Learned estimates of DFT results for known or invented materials (not first-principles results)

Compound & Space group & Method & Result \\
\hline
Ba$_2$Ca$_2$O$_2$TeS & P3m1 & ML-HSE06 & predicted direct band gap with SOC 2.0 eV \\
PuSI & Pbca & ML-r2SCAN+rVV10 & m$_h$* (DOS) 7 mₑ \\
Nb7Zr2Te14 & P21 & ML-r²SCAN & ρ$_{calc}$ 7.2 g/cm^3 \\
Ca$_2$Ni$_6$SiBi & R-3m & ML-r²SCAN & interband contribution to ε$_2$ at 0.75 eV 51 \\